# Neural-network predictions for real and hypothetical materials (not simulated directly)

Q: What does ML-r2SCAN with HSE06 band edges give for W5Si3 on 6H-SiC(000-1) (remark: this method failed a lab check)?
A: The electron barrier height is 1.21 eV.

Task: estimate the ML-r2SCAN with HSE06 band edges result for ZrRuSi on 4H-SiC(0001) (remark: this method failed a lab check).
Answer: electron barrier height 1.21 eV

Task: estimate the ML-r2SCAN with HSE06 band edges result for MoP on Si(111) (remark: this method failed a lab check).
Answer: electron barrier height 0.46 eV

Q: What does ML-r2SCAN with HSE06 band edges give for ZrN on AlGaN2(0001) (remark: this method failed a lab check)?
A: The electron barrier height is 1.83 eV.